- Ca$_{3}$Hf$_{2}$Si$_{6}$Pt$_{7}$Rh$_{4}$ [Amm2]: ML-HSE06 estimated VBM–CBM gap 0.00 eV
- Zr$_{6}$Mo$_{12}$O$_{47}$Te [Cm]: ML-HSE06 estimated VBM–CBM gap 2.32 eV
- C$_{7}$H$_{3}$HfO$_{4}$Ca [Pna2$_{1}$]: ML-HSE06 estimated VBM–CBM gap 4.09 eV
- HgZnSiSe$_{4}$ [I$\bar{4}$]: ML-HSE06+D3 estimated VBM–CBM gap 2.25 eV
- CuSe2Br [P21/c]: ML-HSE06 estimated VBM–CBM gap 1.58 eV
- magnesium scandium zirconium sulfide (MgScZrS$_{4}$) [Imma]: ML-HSE06 estimated VBM–CBM gap 0.00 eV
- Cs2ZrMo3O12 [C2/c]: ML-HSE06 estimated VBM–CBM gap 5.02 eV
- BaPbHfZrS$_{6}$ [P2$_{1}$/m]: ML-HSE06 estimated VBM–CBM gap 1.75 eV
- Mo3O2Cl11 [R-3c]: ML-HSE06 estimated VBM–CBM gap 1.23 eV
- Ni-Pd-Cr compound NiPdCr$_{4}$ [Pmmm]: ML-HSE06 estimated VBM–CBM gap 0.00 eV
- tricalcium borate (Ca$_{3}$(BO$_{3}$)$_{2}$) [P$\bar{1}$]: ML-HSE06 estimated VBM–CBM gap 6.30 eV
- IrRb2I4F2 [I4/mmm, no. 139]: ML-HSE06 estimated VBM–CBM gap 0.89 eV
- sodium actinium osmium oxide (NaAc$_{2}$OsO$_{6}$) [P$\bar{1}$]: ML-HSE06 estimated VBM–CBM gap 2.54 eV
- LiPr6Ag2Os3O18 [P-1]: ML-HSE06 (remark: 4f levels left out) estimated VBM–CBM gap 2.06 eV
- gold ruthenium telluride (Au$_{2}$RuTe$_{3}$) [P6$_{3}$/mmc]: ML-HSE06 estimated VBM–CBM gap 0.00 eV
- Sr$_{4}$Y$_{2}$Te$_{12}$Pb$_{3}$ [P2$_{1}$]: ML-G0W0 with spin-orbit coupling estimated VBM–CBM gap 0.74 eV
- Cs$_{2}$NpI$_{4}$Br$_{2}$ [P$\bar{1}$]: ML-HSE06 estimated VBM–CBM gap 2.29 eV
- NiFe$_{5}$(TlO$_{4}$)$_{6}$ [P1]: ML-HSE06 estimated VBM–CBM gap 1.20 eV
- barium beryllium silicide (Ba$_{4}$Be$_{4}$Si$_{19}$) [I$\bar{4}$3m]: ML-GW (G0W0 from r2SCAN) estimated VBM–CBM gap 0.78 eV
- ordered Zn$_{0.6}$Cd$_{0.4}$MoF$_{6}$ [P$\bar{4}$c2]: ML-HSE06 estimated VBM–CBM gap 2.48 eV
- lead cadmium sulfide (Pb$_{2}$CdS$_{3}$) [Pnma]: ML-HSE06 estimated VBM–CBM gap 2.00 eV
- Cu$_{2}$GaGePS$_{3}$ [Cm]: ML-DD-r2SCANH with spin-orbit coupling estimated VBM–CBM gap 1.36 eV
- Bi4Cs4W7TeO32 [P1]: ML-HSE06 estimated VBM–CBM gap 3.38 eV
- K$_{2}$SbBr$_{4}$ [Pbam]: ML-HSE06 estimated VBM–CBM gap 1.27 eV
- Sc$_{4}$GeTe$_{3}$Se [R3]: ML-HSE06 estimated VBM–CBM gap 0.09 eV
- tantalum niobium indium oxide (TaNbIn$_{2}$O$_{5}$) [Pm]: ML-HSE06 estimated VBM–CBM gap 0.00 eV
- zirconium tungsten oxide (ZrWO$_{5}$) [C2/m]: ML-DD-r2SCANH with spin-orbit coupling estimated VBM–CBM gap 5.10 eV
- Rb2NaGaI4 [P2/m]: ML-HSE06 estimated VBM–CBM gap 3.71 eV
- strontium yttrium cobalt oxide (Sr$_{2}$YCoO$_{5}$) [P2$_{1}$/c]: ML-HSE06 estimated VBM–CBM gap 3.23 eV
- rubidium lithium thorium sulfide (RbLiThS$_{3}$) [Cmcm]: ML-DD-r2SCANH with spin-orbit coupling estimated VBM–CBM gap 4.57 eV
- TaInCs2Ge4 [P-42m, no. 111]: ML-HSE06 estimated VBM–CBM gap 0.99 eV
- AgNi$_{2}$BS$_{4}$ [P$\bar{1}$]: ML-HSE06 estimated VBM–CBM gap 1.58 eV